Calculated results with some random noise added

Calculations on Sr on Hf's site next to interstitial F in monoclinic HfO2 in P21/c with approximate HSE06 (remark: Sr_Hf–F_i can rearrange into a lower defect; F_i can rearrange into a lower defect) yield a binding energy (attraction positive) for Sr_Hf(-2) + F_i(-1) → Sr_Hf–F_i(-3) of 0.26 eV.